Approximate values: calculated results with some random noise added.

Turning to migration of the Zr(Pt)–V(Pt) pair in fcc Pt, the approximate DFT (r2SCAN) vacancy formation energy (Evf) amounts to 0.40 eV.
Approximate hybrid DFT (HSE06) | the Si₀.₅Ge₀.₅/Si(110) heterojunction with Pb on an interfacial Ge or Si site (impurity sheet density 1.19×10¹⁴ cm⁻²) (remark: the alloy is an ordered stand-in) | dopant energy on the Si sublattice deep inside Si₀.₅Ge₀.₅, relative to the primary interface site | 0.00 eV
For the (0/-) thermodynamic transition level above the valence band edge for the C(O)-N(O) associate in quartz (SiO₂) (#154) (remark: C_O–N_O(-1) has rearranged away from the named sites; C_O–N_O(-1) may not be converged), the approximate hybrid DFT (HSE06) value is 5.02 eV.
Based on approximate HSE06 with spin–orbit coupling, the ΦBn shift for B substituting for Ge in plane 5 (site 3, 1 Ge and 3 Si neighbors) at the a-Ti₀.₅₀(Si,Ge)0.50/Si₀.₅Ge₀.₅ interface, sample 4 is estimated at 0.74 eV.
With the approximate DFT (r2SCAN) functional, the association energy (Ca(Al)′ + Zn(Al)′ ⇌ (Ca(Al)-Zn(Al))′′, energy cost of separating the pair) for the Ca(Al)-Zn(Al) associate in w-AlN works out to -0.46 eV.
Checked the approximate DFT (r2SCAN) (-/3-) thermodynamic transition level above the valence band edge for W(Hf) in orthorhombic HfO₂ (#29) and got about 4.36 eV.
We consider the Ca(Hf)-Ti(Hf) associate in monoclinic HfO₂ (remark: the host may rearrange around Ca_Hf–Ti_Hf(0); the host may rearrange around Ca_Hf(0)), for which the approximate hybrid DFT (HSE06) association energy (Ca(Hf)× + Ti(Hf)× ⇌ (Ca(Hf)-Ti(Hf))×, energy cost of separating the pair) is 0.4 eV.
The entry for the As(N)-In(Ga) associate in wurtzite GaN (#186) records the approximate hybrid DFT (HSE06) association energy (neutral defects, energy cost of separating the pair) as about -0.92 eV.
Method: approximate r²SCAN (VASP, relaxed, k points: 4); property: ΦBn shift; structure: P at film void site 2 (neighbors Zr ×3, Si ×3) in a-Zr₀.₅₀Si₀.₅₀/Si contact stack sample #2; value: about 0.34 eV.
In approximate hybrid DFT (HSE06), the (0/-) thermodynamic transition level below the conduction band edge associated with the V(Ge)-Hᵢ associate in alpha-quartz GeO₂ (#152) (remark: v_Ge–H_i can rearrange into a lower defect) is 2.7 eV.
Estimated metastable (-/2-) thermodynamic transition level above the valence band edge for B on Si's site next to interstitial Li in alpha-quartz SiO2 (P3221) (remark: the host may rearrange around B_Si–Li_i(-2); some electrons of B_Si–Li_i(-2) may be the host's own; B_Si–Li_i(-2) may not be converged) (approximate hybrid DFT (HSE06)): 7.2 eV.
Approximate DFT (r2SCAN) | Ti on Hf's site next to Y on Zr's site in HfZrO4 (Pc, an ordered alloy) | (-/2-) thermodynamic transition level above the valence band edge | about 3.0 eV
If you need the activation energy of diffusion for migration of the Si(Au)–V(Au) pair in fcc Au, approximate DFT (r2SCAN) gives 0.1 eV.
Using approximate hybrid DFT (HSE06), we find that the metastable (2+/+) thermodynamic transition level below the conduction band edge for the F(O)-F(O) associate in low quartz (SiO₂) is 3.36 eV.
For the barrier height for electrons going from Cu₂ZnGeS₄ to WO₃ of the WO₃(001) [P4/nmm]/Cu₂ZnGeS₄(001) [I4̄2m] heterointerface, approximate r²SCAN+rVV10 with HSE06 band edges yields about -1.91 eV.
Approximate DFT (r2SCAN) puts the segregation energy at the most favorable site for Br in Ti at 750 K at -1.38 eV.
